Predictions of a model fitted to DFT

formula	functional	free energy of grain boundary segregation [eV]
In in Au at 650 K	ML-r2SCAN	-0.25